Machine-learning estimates, not calculations

cubic HfN(100) grown on cubic ScNiBi(110) by estimated r²SCAN+rVV10 (remark: this method failed a lab check: work of separation) => separation work 1.73 J/m^2
hexagonal Nb3Se4(10-10) grown on trigonal TiTe2(0001) by estimated r²SCAN+rVV10 => separation work 0.92 J/m^2
orthorhombic AgCuS(100) grown on hexagonal PbI2(0001) by estimated r²SCAN+rVV10 => separation work 0.22 J/m^2
P42/nmc ZrO2(100) on R-3m Bi2Te2S(0001) by estimated r²SCAN+rVV10 => separation work 0.46 J/m^2
cubic Ir(111) grown on orthorhombic TaB(001) by estimated r²SCAN+rVV10 => separation work 5.37 J/m^2
hexagonal BaAgSb(11-20) grown on rhombohedral RbSmS2(10-14) by estimated r²SCAN+rVV10 => separation work 0.7 J/m^2
tetragonal MnF2(110) grown on cubic CsPbF3(110) by estimated r²SCAN+rVV10 => separation work 0.7 J/m^2
Pt(001) on MoC(10−10) (tungsten carbide structure) by estimated r²SCAN+rVV10 (remark: this method has passed no lab check, and failed one on pairs that react) => ideal work of separation (W_sep) 4.73 J/m^2
rhombohedral Sb2Te3(0001) grown on rhombohedral Ga2O3(0001) by estimated r²SCAN+rVV10 => separation work 0.4 J/m^2
cubic Th(100) grown on hexagonal TaSi2(10-10) by estimated r²SCAN+rVV10 => separation work 3.18 J/m^2
tetragonal NbTe4(100) grown on cubic ErSb(100) by estimated r²SCAN+rVV10 => separation work 0.6 J/m^2
Pm-3m BaMoO3(110) on Pm-3m FeRh(110) by estimated r²SCAN+rVV10 => separation work 1.96 J/m^2
cubic LiF(100) grown on orthorhombic Ca3Ti2O7(100) by estimated r²SCAN+rVV10 => separation work 0.73 J/m^2
cubic SrF2(110) grown on orthorhombic ZrO2(110) by estimated r²SCAN+rVV10 => separation work 1.33 J/m^2
cubic YZn(100) grown on orthorhombic K2PtS2(011) by estimated r²SCAN+rVV10 (remark: this method failed a lab check: work of separation) => separation work 0.98 J/m^2
rock salt-structured NaCl(001) covered by CuZn(110) by estimated r²SCAN+rVV10 (remark: this method failed a lab check: a work of adhesion's change between two substrates) => ideal work of separation (W_sep) 0.36 J/m^2
orthorhombic PdSi(101) grown on cubic Ir(110) by estimated r²SCAN+rVV10 => separation work 4.36 J/m^2
Pm-3m ErMg(110) on Ima2 Ca2Al2O5(010) by estimated r²SCAN+rVV10 (remark: this method failed a lab check: work of separation) => separation work 2.27 J/m^2
orthorhombic Ni2Si(100) grown on cubic RbCl(100) by estimated r²SCAN+rVV10 (remark: this method failed a lab check: work of separation) => separation work 0.59 J/m^2
TiSi2(010) (Cmcm) grown on tetragonal Cu2CdSiTe4(110) by estimated r²SCAN+rVV10 (remark: this method failed a lab check: work of separation) => separation work 1.52 J/m^2
hexagonal CrSb(10-10) grown on hexagonal Sr(10-10) by estimated r²SCAN+rVV10 => separation work 1.64 J/m^2
monoclinic Sr2Ru3O10(100) grown on orthorhombic Cu3Sn(100) by estimated r²SCAN+rVV10 => separation work 1.33 J/m^2
tetragonal ZrAl3(001) grown on tetragonal LaCuOSe(101) by estimated r²SCAN+rVV10 (remark: this method failed a lab check: work of separation) => separation work 1.43 J/m^2
cubic NiAl(110) grown on cubic AlAs(111)A by estimated r²SCAN+rVV10 (remark: this method failed a lab check: work of separation) => separation work 1.33 J/m^2